{"compound": "NdBi2O4Cl", "space_group": "P4/mmm", "system": "neutral Bi vacancy defect (v(Bi)), Bi-rich conditions", "method": "ML-DFT (r2SCAN)", "formation energy E_f [eV]": 6.08}